Output of a DFT surrogate for known or invented materials (not calculations).

YPt3/H-terminated diamond (001) metal-semiconductor junction; ML-r²SCAN with HSE06 band edges (remark: this method failed a lab check); electron injection barrier: 4.25 eV
AlFeCdO4 (space group Imma); ML-r²SCAN+U; effective mass (holes): 2.14 m0
bilayer Ti5As2S4; ML-r²SCAN+rVV10 (remark: this method failed a lab check); work of separation: 0.396 J m⁻²
hexagonal AlN (11-20)/rhombohedral Cs2O (10-14) stack, fit 3; ML-r²SCAN+rVV10 with HSE06 band edges; barrier height for holes going from AlN to Cs2O: -0.86 eV